crystal	space group	system	method	remark	result
α-cristobalite-structured SiO2(101) covered by Pb(001)	-	-	ML-r²SCAN+rVV10 with HSE06 band edges	-	Schottky barrier Φn 3.37 eV
Zn(0001) on YOF(0001) (rhombohedral oxyfluoride structure)	-	-	ML-r²SCAN+rVV10 with HSE06 band edges	-	Schottky barrier Φn 2.88 eV
ScV24Cr16Au7	I-42d, No. 122	-	ML-r2SCAN	-	shear modulus μ 75 GPa
Sr2Ba6Si4Te5	C2, No. 5	-	ML-r²SCAN+rVV10	-	predicted bandgap 1.00 eV
Cr14H12AgAtF4O2	P-1	-	ML-r²SCAN+rVV10	-	predicted bandgap 0.30 eV
In2As	Pnnm, No. 58	-	ML-r2SCAN	-	bulk modulus K 44.8 GPa
In0.1875Al0.25Ga0.5625As/Al0.0625Ga0.9375P0.9375Sb0.0625 heterojunction, pseudomorphic on GaAs(110)	-	-	ML-HSE06 + spin-orbit coupling	this method failed a lab check	conduction-band offset (Al0.0625Ga0.9375P0.9375Sb0.0625 minus In0.1875Al0.25Ga0.5625As) 0.05 eV
non-crystalline As29Ge9Se52Te10	-	-	an ML model of a learned potential	-	mass density ρm 4.33 g/cc
Mg6GeO8	Fm-3m, No. 225	Al_Mg, in the growth that favours it most	ML-r²SCAN with HSE06 band edges	further charges may be stable	formation energy with the Fermi level at midgap 0.24 eV
Zn3SeS2	I-4m2	(001) surface	ML-r2SCAN	-	ionization potential 5.90 eV
ScMo2	Fd-3m	Mo migration by the interstitial mechanism, path: the easiest	ML-r²SCAN on a learned potential's paths	-	migration energy barrier 0.30 eV
ZrHf2Fe9	R-3m, No. 166	(10-14) surface plane	ML-r2SCAN	-	vacuum work function 3.86 eV
TiIrGa	I4mm, No. 107	-	ML-r2SCAN	-	unscreened plasma frequency 1.96 eV
non-crystalline 62.4HfO2-17.2La2O3-10.2Ta2O5-10.2SiO2 (mol%)	-	-	ML-r²SCAN+rVV10	a learned potential made the glass	material density 7.77 g/cc
Zn19H16FeOS	P1, No. 1	-	ML-HSE06	-	predicted bandgap 1.01 eV
Rb2UCl5F	Cm, No. 8	(001) surface plane, from the bulk band edges	ML-r²SCAN+U	-	ionization potential 5.49 eV